Surrogate-model predictions

## HfO2 [Pca21], I on O's site next to Mo on Hf's site
ML-predicted HSE06 results
remark: shallow levels aren't counted
(+/0) donor level above the valence band: 4.13 eV

## monoclinic ZrO2 [P21/c], Ag(Zr)-Hf(Zr) associate
ML-HSE06 results
remark: shallow levels aren't counted
(-/2-) double acceptor level above the valence band: 1.73 eV

## 4H-SiC [P63mc], K(Si)-H(i) associate
estimated HSE06 results
remark: shallow levels aren't counted
(2+/+) double donor level above the valence band: 0.18 eV

## monoclinic Ga2O3, N(O)-Si(O) associate
ML-predicted HSE06 results
remark: shallow levels aren't counted
(5+/4+) transition level above the valence band: 0.81 eV

## ordered Hf0.5Zr0.5O2 [Pc], Sr(Hf)-Vac(Zr) associate, ordered alloy
ML-predicted HSE06 results
remark: shallow levels aren't counted
(2-/4-) transition level above the valence band: 2.07 eV